Crystal; Symmetry; Case; Method; Result
rubidium barium fluoride RbBa₂F₅; Cm; -; ML-r2SCAN+rVV10; atomization energy per atom 5.09 eV per atom
Al₂Ga₄As₃N₃; I4̄m2; absolute temperature 300 K; ML-r2SCAN+rVV10; median heat-carrier lifetime 51 ps
film of tetragonal Ga₂AsP(100) [zincblende (110)] on tetragonal Ni₃P(110); -; -; ML-r2SCAN+rVV10; minimum interfacial distance 2.19 Å
holmium scandium sulfide Ho₃ScS₆; R3̄; -; ML-HSE06; birefringence 0.032